Within ML-r²SCAN with hybrid band edges, a film of Ga0.9Mg0.1O1.45 on SiGe (remark: a learned potential made the glass; this method failed a lab check) is found to have a conduction band discontinuity (Ga0.9Mg0.1O1.45 relative to SiGe) of -0.14 eV.
Within ML-r²SCAN+rVV10, Zn4Se3S in P63cm is found to have an average lattice thermal conductivity κL at 300 K without isotope scattering (Boltzmann transport equation, r2SCAN) of 16.0 W/m·K.